A fitted model's guesses

Crystal & Symmetry & Theory & Distance to the next valence band of its spin [eV] \\
\hline
KHg2RuCl8 & P-1 & ML-r²SCAN+rVV10 & 0.095 \\
NpW$_{2}$IO$_{8}$ & P$\bar{1}$ & ML-r²SCAN & 0.173 \\
La$_{2}$ZnNiS$_{5}$ & Ima2 & ML-r²SCAN+rVV10 & 0.092 \\
InGa$_{7}$Fe$_{4}$Se$_{16}$ & I$\bar{4}$ & ML-r²SCAN & 0.492 \\